Estimates for ideal, clean interfaces

Formula & Theory & Remark & Work of separation W$_{sep}$ [J/m2] \\
\hline
P6$_{3}$/mmc BaAgSb(10$\bar{1}$0) covered by P4$_{2}$/mcm silver hexafluorotantalate (001) & estimated r²SCAN+rVV10 & - & 1.31 \\
R-3m RbErO2(10-14) on R-3m BaNiF6(10-10) & estimated r²SCAN+rVV10 & - & 1.19 \\
Fm$\bar{3}$m potassium hydride (100) covered by Pm$\bar{3}$m cesium lead bromide (110) & estimated r²SCAN+rVV10 & - & 0.28 \\
P3m1 CuScS$_{2}$(11$\bar{2}$0) covered by C2 Ni$_{5}$Ge$_{3}$(100) & estimated r²SCAN+rVV10 & this method failed a lab check: work of separation & 1.9 \\
P63/mmc Mo2GaC(10-12) on P63/mmc Nb2AlC(10-10) & estimated r²SCAN+rVV10 & - & 4.01 \\
Fd-3m ZrW2(110) on I41/amd TiO2(101) & estimated r²SCAN+rVV10 & this method failed a lab check: work of separation & 2.33 \\
Cmcm YGe$_{3}$(010) covered by P6/mmm LaGa$_{2}$(10$\bar{1}$1) & estimated r²SCAN+rVV10 & - & 2 \\
R$\bar{3}$m RbSmSe$_{2}$(10$\bar{1}$1) covered by I4/mmm molybdenum disilicide (001) & estimated r²SCAN+rVV10 & this method failed a lab check: work of separation & 0.61 \\
Fm$\bar{3}$m cobalt disilicide (110) covered by Pm$\bar{3}$m VRh$_{3}$(110) & estimated r²SCAN+rVV10 & - & 4.92 \\
R$\bar{3}$m RbLuSe$_{2}$(0001) covered by P6/mmm YGa$_{2}$(10$\bar{1}$1) & estimated r²SCAN+rVV10 & this method failed a lab check: work of separation & 0.33 \\
strontium(111)/Si-terminated trimolybdenum silicide (110) interface & estimated r²SCAN+rVV10 & this method has passed no lab check, and failed one on pairs that react & 2.03 \\
R$\bar{3}$m RbHoO$_{2}$(0001) covered by P6$_{3}$/mmc Zr$_{3}$Al$_{3}$C$_{5}$(0001) & estimated r²SCAN+rVV10 & this method failed a lab check: work of separation & 0.41 \\
P$\bar{3}$m1 Co$_{2}$AlSi$_{2}$(0001) covered by Pm$\bar{3}$m nickel monoaluminide (110) & estimated r²SCAN+rVV10 & - & 2.72 \\
Fm$\bar{3}$m platinum(111) covered by Im$\bar{3}$m sodium(111) & estimated r²SCAN+rVV10 & - & 2.22 \\
P4$_{1}$2$_{1}$2 silica(100) covered by P$\bar{4}$m2 Ga$_{2}$AsP(100) [zincblende (110)] & estimated r²SCAN+rVV10 & - & 1.63 \\
Pm-3m MgAg(111) on Cmcm YGe3(001) & estimated r²SCAN+rVV10 & - & 1.76 \\
I4/mmm barium orthoplumbate (110) covered by C2/c Pd$_{5}$B$_{2}$(100) & estimated r²SCAN+rVV10 & this method failed a lab check: work of separation & 1.69 \\
Fm$\bar{3}$m Co$_{2}$MnSi(111) covered by I4/m Nb$_{5}$Se$_{4}$(100) & estimated r²SCAN+rVV10 & - & 1.91 \\
Pm$\bar{3}$m TbMg(110) covered by Fm$\bar{3}$m zirconium carbide (100) & estimated r²SCAN+rVV10 & - & 2.08 \\
P6$_{3}$mc magnesium telluride (11$\bar{2}$0) covered by Fd$\bar{3}$m HfW$_{2}$(100) & estimated r²SCAN+rVV10 & this method failed a lab check: work of separation & 2.19 \\
P$\bar{6}$m2 tantalum nitride (10$\bar{1}$0) covered by P$\bar{6}$m2 tungsten mononitride (10$\bar{1}$0) & estimated r²SCAN+rVV10 & - & 3.25 \\
P6/mmm YB2(10-10) on P63mc ZnS(0001)A [4H polytype] & estimated r²SCAN+rVV10 & this method failed a lab check: work of separation & 2.06 \\
P$\bar{4}$m2 Si$_{3}$Ge(110) [diamond structure (100)] covered by P2$_{1}$3 PtAl(100) & estimated r²SCAN+rVV10 & this method failed a lab check: work of separation & 2.19 \\
P$\bar{6}$2m Pd$_{2}$Ge(10$\bar{1}$0) covered by Pm$\bar{3}$n V$_{3}$Ge(110) & estimated r²SCAN+rVV10 & - & 4.27 \\